Output of a DFT surrogate for materials that may not exist (not calculations)

Within ML-r²SCAN, orthorhombic Mg5Pt6Sb in #71 is found to have a plasma frequency ωp of 5.3 eV.
orthorhombic Y12BiSbTe5Se5 in #47 was studied in ML-r2SCAN+rVV10, where its plasma frequency ωp equals 3.7 eV.
Ba2Ga in Pnma was studied in ML-r²SCAN, where its plasma frequency ωp equals 1.6 eV.
orthorhombic La4ZnMoIr2 in #65 was studied in ML-r²SCAN, where its plasma frequency ωp equals 3.0 eV.
orthorhombic ordered W0.25Mo0.75N in #36 was studied in ML-r²SCAN, where its r2SCAN plasma frequency equals 2.7 eV.
Within ML-r2SCAN+rVV10, tetragonal Sr4Bi2Sb in #122 is found to have a plasma frequency ωp of 1.7 eV.
Within ML-r²SCAN, orthorhombic La2CuIn3 in #25 is found to have a plasma frequency ωp of 3.2 eV.
monoclinic Ba2Ca3Ag4 in #14 was studied in ML-r²SCAN, where its plasma frequency ωp equals 2.1 eV.
monoclinic Ni3Sn5As in #10 was studied in ML-r²SCAN, where its plasma frequency ωp equals 4.7 eV.
Within ML-r²SCAN, monoclinic Zn2InGa3Ni2Pd in #12 is found to have a plasma frequency ωp of 5.5 eV.
Within ML-r²SCAN, tetragonal YIn2NiPd in #139 is found to have a plasma frequency ωp of 5.0 eV.
Within ML-r²SCAN, cubic ScNbFe2 in #225 is found to have a plasma frequency ωp of 3.6 eV.